Sc$_2$Si$_2$O$_7$(110) with a CoAl(110) overlayer / ML-r²SCAN+rVV10 (remark: this method failed a lab check) / work of adhesion (capped at twice the metal surface energy) 0.87 J/m2